Calculated results with some random noise added

{"compound": "SnO2", "space_group": "P42/mnm", "system": "F migration by the interstitial mechanism, rutile, charge +1", "method": "approximate HSE06", "migration barrier (along [1 1 0]) [eV]": 1.9}
{"compound": "ordered Hf0.5Zr0.5O2", "space_group": "No. 7", "system": "La-Sr pair (La_Hf–Sr_Hf), ordered alloy phase", "method": "approximate HSE06", "remark": "the host may rearrange around La_Hf–Sr_Hf(+1); the host may rearrange around Sr_Hf(+1)", "binding energy (positive if they attract) (La_Hf(0) + Sr_Hf(+1) → La_Hf–Sr_Hf(+1)) [eV]": 0.24}
{"compound": "α-quartz SiO2", "system": "C-F pair (C_Si–F_i)", "method": "approximate HSE06", "remark": "some electrons of C_Si–F_i(-3) may be the host's own; C_Si–F_i(-3) may not be converged; C_Si–F_i can rearrange into a lower defect", "transition level above valence band (-2/-3) [eV]": 7.98}
{"compound": "beta-Si3N4", "system": "Hf-O pair (Hf_Si–O_i)", "method": "approximate HSE06", "transition level above valence band (0/-2) [eV]": 2.65}
{"compound": "m-HfO2", "system": "W-vacancy pair (W_Hf–V_Hf)", "method": "approximate HSE06", "remark": "the host may rearrange around W_Hf–v_Hf(+1); W_Hf–v_Hf can rearrange into a lower defect", "transition level above valence band (+1/-2) [eV]": 1.98}
{"compound": "4H-SiC", "space_group": "No. 186", "system": "As-Be pair (As_Si–Be_Si)", "method": "approximate HSE06", "transition level above valence band (0/-1) [eV]": 0.43}
{"compound": "rhombohedral perovskite AlLaO3", "system": "Ca-Sr pair (Ca_La–Sr_La)", "method": "approximate HSE06", "transition level above valence band (0/-1) [eV]": 0.4}
{"compound": "In2O3", "space_group": "No. 206", "system": "vacancy-assisted diffusion of substitutional Ca on In sites, bixbyite, -4 charge state", "method": "approximate r²SCAN", "remark": "The guest and the vacancy have formal charges of one sign, so they may repel, and be kept together only by the definition", "migration barrier (in all three dimensions) [eV]": 2.06}
{"compound": "zinc-blende InP", "space_group": "F-43m", "system": "Be on In's site next to Cd on In's site", "method": "approximate HSE06", "binding energy (positive if they attract) (Fermi level at the conduction band's bottom) [eV]": -0.15}
{"compound": "HfSiO4", "space_group": "No. 141", "system": "diffusion of interstitial Ag, zircon-type, +1 charge state", "method": "approximate r²SCAN", "migration barrier (along [0 0 1]) [eV]": 0.14}
{"compound": "wurtzite GaN", "space_group": "P63mc", "system": "As on N's site next to interstitial N", "method": "approximate HSE06", "transition level above valence band (+1/0) [eV]": 1.42}
{"compound": "sapphire (Al2O3)", "system": "C-Ge pair (C_Al–Ge_Al)", "method": "approximate HSE06", "remark": "C_Al–Ge_Al(-2) has rearranged away from the named sites; the host may rearrange around C_Al–Ge_Al(-2)", "binding energy (positive if they attract) (C_Al(-1) + Ge_Al(-1) → C_Al–Ge_Al(-2)) [eV]": 1.66}
{"compound": "monoclinic ZrO2", "space_group": "No. 14", "system": "Ge-O pair (Ge_Zr–O_i)", "method": "approximate HSE06", "binding energy (positive if they attract) (Ge_Zr(0) + O_i(+1) → Ge_Zr–O_i(+1)) [eV]": 0.34}
{"compound": "Si", "system": "Pt-S pair (Pt_Si–S_Si)", "method": "approximate HSE06", "transition level above valence band (0/-2) [eV]": 0.95}
{"compound": "ZnSe", "system": "diffusion of interstitial P, +1 charge state", "method": "approximate r²SCAN", "migration barrier (in all three dimensions) [eV]": 0.74}
{"compound": "SnO", "space_group": "No. 129", "system": "diffusion of interstitial Be, tetragonal, +2 charge state", "method": "approximate r²SCAN", "migration barrier (within the (0 0 1) plane) [eV]": 0.93}